All results below come from a machine-learned surrogate that estimates what the named method would give; none is a calculation or measurement. Some random noise has been added.

If estimated HSE06 hybrid DFT is used for a Vac_S-Li_i pair in cubic ZnS, the resulting E_b for neutral defects (positive means attraction) is 1.6 eV.
For a system consisting of Cu_{Be}–Ta_{i} in wurtzite beryllium oxide, the estimated HSE06 hybrid DFT binding energy for neutral pair from neutral constituents (positive if bound) is about 7.3 eV.
The value we adopt for the estimated HSE06 hybrid DFT pair binding energy (neutral pair from neutral constituents, energy released on pairing) of the Ru-Pt pair (Ru_Al–Pt_i) in alpha-alumina (R-3c) is 1.9 eV.
At the estimated HSE06 hybrid DFT level, the binding energy (positive if they attract) (between neutral defects) for As on S's site next to N on S's site in 2H-WS2 (P63/mmc) is 0.8 eV.
The estimated HSE06 hybrid DFT prediction for the binding energy (positive if they attract) (between neutral defects) of the Ti-Al pair (Ti_i–Al_Ti) in tetragonal TiSrO3 is 3.3 eV.
Property: pairing energy for neutral defects (> 0 is attractive); system: a complex of the beryllium vacancy and a palladium interstitial defect in wurtzite beryllia; estimated HSE06 hybrid DFT value: about 11.26 eV.
The estimated HSE06 hybrid DFT binding energy (positive if they attract) (between neutral defects) for an In dopant on a Zr site next to a Zr vacancy (InZr–VZr) in ordered Hf0.5Zr0.5O2 (Pc, an ordered alloy) is -0.1 eV.
Note that the estimated HSE06 hybrid DFT pair binding energy (neutral defects, positive if bound) for the hydrogen-lithium pair (H_i–Li_Hf) in ferroelectric orthorhombic hafnium oxide is 5.10 eV.
With exchange and correlation described by estimated HSE06 hybrid DFT, the binding energy (positive if they attract) (between neutral defects) for manganese substituting for zirconium paired with barium substituting for zirconium in monoclinic zirconium oxide (#14) is 1.58 eV.
Estimated HSE06 hybrid DFT binding energy (positive if they attract) (between neutral defects) for a Mn–As defect pair (Mn<sub>i</sub>–As<sub>O</sub>) in rhombohedral perovskite lanthanum aluminium oxide: 4.0 eV.
Going by estimated HSE06 hybrid DFT, the binding energy of the complex (> 0 is attractive) for neutral defects for a complex of antimony replacing oxygen and antimony replacing oxygen in Cu2O (Pn-3m) should be 0.12 eV.
Density functional theory with estimated HSE06 hybrid DFT puts the complex binding energy (positive means attraction) for neutral defects for the Se_F–Zr_Ca complex in fluorite calcium fluoride at 5.4 eV.
For a system consisting of the Pd_Al-Mn_Al complex in zincblende AlAs (F4̄3m), the estimated HSE06 hybrid DFT Eb (isolated defects minus complex) for neutral pair from neutral constituents is 0.84 eV.
The binding energy (positive if they attract) (between neutral defects) obtained with estimated HSE06 hybrid DFT for an oxygen vacancy defect paired with a bismuth substitutional on oxygen in corundum (aluminium oxide) is about 4.2 eV.
Note that the estimated HSE06 hybrid DFT Eb (isolated defects minus complex) for neutral defects for a defect pair of a copper interstitial and vanadium substituting for silicon in zinc-blende silicon carbide is about 1.0 eV.
Estimated HSE06 hybrid DFT E_bind (neutral defects, energy cost of separating the pair) for the complex formed by a P-on-Si substitution and a Zr-on-Hf substitution in HfO4Si (I41/amd): about 1.48 eV.
